At the ML-r²SCAN level, Ba3ThAl8 (R3m, rhombohedral) shows a product of resistivity and electron mean free path along the least favourable axis of 24.4 ×10⁻¹⁶ Ω m².
At the ML-r²SCAN level, Pt2VAl (P4/mmm, tetragonal) shows a product of resistivity and electron mean free path along the least favourable axis of 27.2 ×10⁻¹⁶ Ω m².
According to ML-r²SCAN, Ba9SrZr2 (P4/mmm, tetragonal) has a product of resistivity and electron mean free path along the least favourable axis of 101 ×10⁻¹⁶ Ω m².
According to ML-r²SCAN, Sc4Al2CuZn (R-3m, rhombohedral) has a product of resistivity and electron mean free path along the least favourable axis of 16.6 ×10⁻¹⁶ Ω m².
At the ML-r²SCAN level, La2HfZn7 (P-4m2) shows a product of resistivity and electron mean free path along the least favourable axis of 38.6 ×10⁻¹⁶ Ω m².
According to ML-r2SCAN+rVV10, BiCu2Te3 (P-3m1, trigonal) has a product of resistivity and electron mean free path along the least favourable axis of 24.6 ×10⁻¹⁶ Ω m².
At the ML-r²SCAN level, CoCuMoRh (P-3m1) shows a product of resistivity and electron mean free path along the least favourable axis of 28.9 ×10⁻¹⁶ Ω m².
According to ML-r²SCAN, AlSiGe2Ru9 (P4/mmm, tetragonal) has a product of resistivity and electron mean free path along the least favourable axis of 11.6 ×10⁻¹⁶ Ω m².
At the ML-r2SCAN+rVV10 level, Y2MgAs2 (P6_3/mmc, hexagonal) shows a product of resistivity and electron mean free path along the least favourable axis of 128 ×10⁻¹⁶ Ω m².
According to ML-r²SCAN, SrIrSn (C2/m, monoclinic) has a product of resistivity and electron mean free path along the least favourable axis of 85 ×10⁻¹⁶ Ω m².
According to ML-r²SCAN, SmMgGa2Si2 (P-3m1, trigonal) has a product of resistivity and electron mean free path along the least favourable axis of 24.3 ×10⁻¹⁶ Ω m².
At the ML-r²SCAN level, Hf3FeRu2 (P4/mmm, tetragonal) shows a product of resistivity and electron mean free path along the least favourable axis of 32.1 ×10⁻¹⁶ Ω m².
At the ML-r²SCAN level, Mn3Ir4Al (Pmmm) shows a product of resistivity and electron mean free path along the least favourable axis of 28.1 ×10⁻¹⁶ Ω m².
At the ML-r²SCAN level, Nb3AlC2 (P6_3/mmc, hexagonal) shows a product of resistivity and electron mean free path along the least favourable axis of 58 ×10⁻¹⁶ Ω m².
According to ML-r2SCAN+U, BaRa4Fe5O15 (P4/mmm) has a product of resistivity and electron mean free path along the least favourable axis of 59 ×10⁻¹⁶ Ω m².
At the ML-r²SCAN level, MoV (P63/mmc) shows a product of resistivity and electron mean free path along the least favourable axis of 10.2 ×10⁻¹⁶ Ω m².